formula & functional & remark & per-atom formation energy [eV atom⁻¹] \\
\hline
a-Bi$_{0.56}$Ti$_{0.31}$Hf$_{0.13}$O$_{1.72}$ & ML-r2SCAN+rVV10 & a learned potential made the glass & -2.35 \\